These calculated values have been blurred a little, so none is exact

compound; space group; system; theory; remark; result
monoclinic HfO2; P21/c; 1NN complex of Al at a site normally held by Hf with an extra F atom between lattice sites; approximate HSE06; "Al_Hf–F_i(0) can rearrange into a lower defect; Al_Hf–F_i can rearrange into a lower defect; the host may rearrange around F_i(0); F_i can rearrange into a lower defect"; stabilization energy of the pair in Al_Hf(0) + F_i(0) → Al_Hf–F_i(0) 1.87 eV
silicon; -; Ge_Si-Se_Si pair; approximate HSE06; -; binding energy for Ge_Si(0) + Se_Si(0) → Ge_Si–Se_Si(0) 0.32 eV
α-Al2O3; -; complex of C on the O site and a N atom occupying an O site; approximate HSE06; -; pair binding energy at total charge +2 3.09 eV
β-Si3N4; P63/m; nearest-neighbour pair of Ge at a site normally held by Si and a single P atom replacing Si; approximate HSE06; -; binding energy (positive if they attract) (Ge_Si(0) + P_Si(-1) → Ge_Si–P_Si(-1)) 0.18 eV
4H-SiC; -; nearest-neighbor pair of Ti replacing a Si atom and Ge substituting for Si; approximate HSE06; -; binding energy (positive if they attract) (between neutral defects) 0.44 eV